Machine-learning estimates, not calculations

Q: What does surrogate DFT-HSE06 give for Al on Zr's site next to interstitial vanadium (V, which isn't a vacancy) in monoclinic ZrO2 in P21/c?
A: The E$_b$ (energy released on pairing) for ($\mathrm{Al_{Zr}}$–$\mathrm{vanadium_{i}}$) (q = +2) formed from $\mathrm{Al_{Zr}}$ (q = -1) + $\mathrm{vanadium_{i}}$ (q = +3) is 1.78 eV.

Task: estimate the surrogate DFT-HSE06 result for the complex formed by a Ca atom occupying a Si lattice site and a F atom occupying an O lattice site ($\mathrm{Ca_{Si}}$–$\mathrm{F_{O}}$) in α-quartz silica in P3$_2$21, no. 154.
Answer: E$_b$ (energy released on pairing) for ($\mathrm{Ca_{Si}}$–$\mathrm{F_{O}}$) (q = -3) formed from $\mathrm{Ca_{Si}}$ (q = -2) + $\mathrm{F_{O}}$ (q = -1) -0.41 eV

Task: estimate the ML-DFT-HSE06 result for the complex formed by an In atom occupying a Hf lattice site and an interstitial Cu atom ($\mathrm{In_{Hf}}$–$\mathrm{Cu_{i}}$) in o-hafnium oxide in Pca2$_1$, no. 29.
Answer: E$_b$ (energy released on pairing) for Fermi level at the host's own trapped hole's level 0.29 eV

Task: estimate the ML-predicted DFT-HSE06 result for the complex formed by a Sn atom occupying a Hf lattice site and a Sr atom occupying a Si lattice site ($\mathrm{Sn_{Hf}}$–$\mathrm{Sr_{Si}}$) in hafnium silicate in I4$_1$/amd, no. 141.
Answer: E$_b$ (energy released on pairing) for Fermi level at the valence band maximum 0.31 eV

Task: estimate the estimated DFT-HSE06 result for the complex formed by a Nb atom occupying a Ga lattice site and a Zr atom occupying a Ga lattice site ($\mathrm{Nb_{Ga}}$–$\mathrm{Zr_{Ga}}$) in hexagonal gallium nitride.
Answer: E$_b$ (energy released on pairing) for ($\mathrm{Nb_{Ga}}$–$\mathrm{Zr_{Ga}}$) (q = +3) formed from $\mathrm{Nb_{Ga}}$ (q = +2) + $\mathrm{Zr_{Ga}}$ (q = +1) -0.76 eV

Task: estimate the ML-estimated DFT-HSE06 result for the complex formed by a F atom occupying an As lattice site and a Li atom occupying a Ga lattice site ($\mathrm{F_{As}}$–$\mathrm{Li_{Ga}}$) in ZB gallium arsenide.
Answer: E$_b$ (energy released on pairing) for neutral defects 3.48 eV

Q: What does ML-estimated DFT-HSE06 give for the complex formed by a Ga atom occupying a C lattice site and a Sb atom occupying a C lattice site ($\mathrm{Ga_{C}}$–$\mathrm{Sb_{C}}$) in 4H-silicon carbide in P6$_3$mc, no. 186?
A: The E$_b$ (energy released on pairing) for Fermi level at the conduction band minimum is 0.31 eV.

Q: What does ML-estimated DFT-HSE06 give for the complex formed by a Zn atom occupying a Ga lattice site and an interstitial Be atom ($\mathrm{Zn_{Ga}}$–$\mathrm{Be_{i}}$) in β-gallium oxide?
A: The E$_b$ (energy released on pairing) for ($\mathrm{Zn_{Ga}}$–$\mathrm{Be_{i}}$) (q = +1) formed from $\mathrm{Zn_{Ga}}$ (q = -1) + $\mathrm{Be_{i}}$ (q = +2) is 1.29 eV.

Q: What does estimated DFT-HSE06 give for B on Be's site next to Te on O's site in wurtzite BeO in P63mc?
A: The E$_b$ (energy released on pairing) for ($\mathrm{B_{Be}}$–$\mathrm{Te_{O}}$) (q = +2) formed from $\mathrm{B_{Be}}$ (q = +1) + $\mathrm{Te_{O}}$ (q = +1) is 0.61 eV.

Task: estimate the estimated DFT-HSE06 result for the complex formed by an Al atom occupying a Zn lattice site and a Nb atom occupying a Zn lattice site ($\mathrm{Al_{Zn}}$–$\mathrm{Nb_{Zn}}$) in B4 zinc oxide.
Answer: E$_b$ (energy released on pairing) for neutral defects -0.5 eV

Q: What does estimated DFT-HSE06 give for the complex formed by a Sc atom occupying a Hf lattice site and a Zn atom occupying a Hf lattice site ($\mathrm{Sc_{Hf}}$–$\mathrm{Zn_{Hf}}$) in HZO in Pc, no. 7 (an ordered alloy)?
A: The E$_b$ (energy released on pairing) for Fermi level at the conduction band minimum is -0.37 eV.

Task: estimate the surrogate DFT-HSE06 result for the complex formed by an interstitial Co atom and an interstitial vanadium atom in diamond cubic silicon.
Answer: E$_b$ (energy released on pairing) for ($\mathrm{Co_{i}}$–$\mathrm{vanadium_{i}}$) (q = 0) formed from $\mathrm{Co_{i}}$ (q = 0) + $\mathrm{vanadium_{i}}$ (q = 0) 0.93 eV

Q: What does estimated DFT-HSE06 give for Fe on Al's site next to La on Al's site in alpha-Al2O3 in R-3c?
A: The E$_b$ (energy released on pairing) for neutral defects is 0.31 eV.

Task: estimate the estimated DFT-HSE06 result for C on La's site next to Ti on La's site in hexagonal La2O3 in P-3m1.
Answer: E$_b$ (energy released on pairing) for ($\mathrm{C_{La}}$–$\mathrm{Ti_{La}}$) (q = +5) formed from $\mathrm{C_{La}}$ (q = +4) + $\mathrm{Ti_{La}}$ (q = +1) 0.36 eV

Q: What does ML-predicted DFT-HSE06 give for the complex formed by a Na atom occupying a Zn lattice site and an interstitial H atom ($\mathrm{Na_{Zn}}$–$\mathrm{H_{i}}$) in zinc-blende ZnSe?
A: The E$_b$ (energy released on pairing) for neutral defects is 3.1 eV.

Task: estimate the ML-predicted DFT-HSE06 result for the complex formed by a B atom occupying an In lattice site and an interstitial Be atom ($\mathrm{B_{In}}$–$\mathrm{Be_{i}}$) in cubic indium oxide.
Answer: E$_b$ (energy released on pairing) for ($\mathrm{B_{In}}$–$\mathrm{Be_{i}}$) (q = +2) formed from $\mathrm{B_{In}}$ (q = 0) + $\mathrm{Be_{i}}$ (q = +2) 1.11 eV

Q: What does ML-predicted DFT-HSE06 give for Zn on In's site next to interstitial N in zinc-blende InP in F-43m?
A: The E$_b$ (energy released on pairing) for neutral defects is 1.33 eV.

Task: estimate the ML-estimated DFT-HSE06 result for the complex formed by a Ga atom occupying a Sc lattice site and an In atom occupying a Sc lattice site ($\mathrm{Ga_{Sc}}$–$\mathrm{In_{Sc}}$) in cubic scandium oxide in Ia-3, no. 206.
Answer: E$_b$ (energy released on pairing) for ($\mathrm{Ga_{Sc}}$–$\mathrm{In_{Sc}}$) (q = +1) formed from $\mathrm{Ga_{Sc}}$ (q = +1) + $\mathrm{In_{Sc}}$ (q = 0) 0.11 eV

Q: What does ML-DFT-HSE06 give for F on As's site next to a vacancy of As in CuAu-I ordered InGaAs2 in P-4m2 (an ordered alloy)?
A: The E$_b$ (energy released on pairing) for ($\mathrm{F_{As}}$–$\mathrm{V_{As}}$) (q = +3) formed from $\mathrm{F_{As}}$ (q = +2) + $\mathrm{V_{As}}$ (q = +1) is -0.16 eV.

Task: estimate the ML-DFT-HSE06 result for Mg on Y's site next to Mn on Y's site in cubic Y2O3.
Answer: E$_b$ (energy released on pairing) for ($\mathrm{Mg_{Y}}$–$\mathrm{Mn_{Y}}$) (q = 0) formed from $\mathrm{Mg_{Y}}$ (q = -1) + $\mathrm{Mn_{Y}}$ (q = +1) 0.52 eV

Task: estimate the ML-DFT-HSE06 result for the complex formed by a Lu atom occupying an Al lattice site and a Ni atom occupying an Al lattice site ($\mathrm{Lu_{Al}}$–$\mathrm{Ni_{Al}}$) in zinc-blende aluminum arsenide in F-43m, no. 216.
Answer: E$_b$ (energy released on pairing) for neutral defects 0.08 eV

Q: What does estimated DFT-HSE06 give for Sr on Si's site next to interstitial Cl in Si2N2O in Cmc21?
A: The E$_b$ (energy released on pairing) for ($\mathrm{Sr_{Si}}$–$\mathrm{Cl_{i}}$) (q = -1) formed from $\mathrm{Sr_{Si}}$ (q = -1) + $\mathrm{Cl_{i}}$ (q = 0) is 2.53 eV.

Q: What does ML-predicted DFT-HSE06 give for the complex formed by a Ti atom occupying an Al lattice site and an interstitial Cr atom ($\mathrm{Ti_{Al}}$–$\mathrm{Cr_{i}}$) in wurtzite aluminum nitride?
A: The E$_b$ (energy released on pairing) for ($\mathrm{Ti_{Al}}$–$\mathrm{Cr_{i}}$) (q = +1) formed from $\mathrm{Ti_{Al}}$ (q = 0) + $\mathrm{Cr_{i}}$ (q = +1) is 0.85 eV.

Q: What does estimated DFT-HSE06 give for the complex formed by a B atom occupying an In lattice site and a Si atom occupying a Ga lattice site ($\mathrm{B_{In}}$–$\mathrm{Si_{Ga}}$) in IGZO in P2/m, no. 10 (an ordered alloy)?
A: The E$_b$ (energy released on pairing) for neutral defects is 0.17 eV.